Neural-network predictions for possibly hypothetical materials (not calculations).

When crystalline W3ZrC4 on amorphous ZrO2 with 2 O/nm² between them is calculated with ML-r²SCAN (remark: a learned potential made the glass; this method failed a lab check), the effective work function of the metal on the dielectric is 4.6 eV. We ran ML-r²SCAN on a film of crystalline Hf₃AlC₄ on a-ZrO₂ (remark: a learned potential made the glass; this method failed a lab check) and found that its effective work function of the metal on the dielectric is 3.7 eV. We ran ML-r²SCAN on a film of Sr₃Ca on a-HfSiO₄ (remark: a learned potential made the glass; this method failed a lab check) and found that its effective work function of the metal on the dielectric is 3.6 eV. When a film of Si₃Y on a-ZrO₂ is calculated with ML-r²SCAN (remark: a learned potential made the glass; this method failed a lab check), the effective work function of the metal on the dielectric is 3.7 eV. When a film of crystalline Al₃Ag on a-HfSiO₄ is calculated with ML-r²SCAN (remark: a learned potential made the glass; this method failed a lab check), the effective work function of the metal on the dielectric is 3.9 eV. We ran ML-r²SCAN on a film of crystalline Pd₃Zr on a-HfO₂, with 7 O/nm² at the interface (remark: a learned potential made the glass; this method failed a lab check) and found that its effective work function of the metal on the dielectric is 4.8 eV. We ran ML-r²SCAN on a film of crystalline Mo₃Ir on a-ZrO₂ (remark: a learned potential made the glass; this method failed a lab check) and found that its effective work function of the metal on the dielectric is 4.1 eV. We ran ML-r²SCAN on a film of Rh₃W on a-ZrO₂, with 7 O/nm² at the interface (remark: a learned potential made the glass; this method failed a lab check) and found that its effective work function of the metal on the dielectric is 5.4 eV.